{"compound": "Se16H12Cl2O2", "space_group": "P-1", "method": "ML-r2SCAN+rVV10 shifted to the HSE06 gap", "predicted energy difference ΔE (absorption onset minus band gap) [eV]": 0.12}
{"compound": "CaYV", "space_group": "Cmcm", "method": "ML-r2SCAN meta-GGA", "C44 [GPa]": 17}
{"compound": "Zn4Se3S", "space_group": "Pmn21", "method": "ML-r2SCAN+rVV10", "high-frequency edge of the phonon DOS [cm⁻¹]": 324}
{"compound": "SH2", "space_group": "Pnma", "method": "ML-r2SCAN meta-GGA", "VB1–VB2 splitting [eV]": 0.00}
{"compound": "KSeOF3", "space_group": "P21", "method": "ML-HSE06 hybrid DFT", "predicted minimum direct band gap [eV]": 6.4}
{"compound": "PdPt3", "space_group": "I4/mmm", "method": "ML-r2SCAN meta-GGA", "cohesive energy [eV atom⁻¹]": 5.3}
{"compound": "Hf3Fe2Cu", "space_group": "P4/mmm", "method": "ML-r2SCAN meta-GGA", "spin polarisation of the current [%]": 33}
{"compound": "MnMo3O4F4", "space_group": "P-1", "method": "ML-r2SCAN+U+rVV10 shifted to the HSE06 gap", "static refractive index n(0)": 2.2}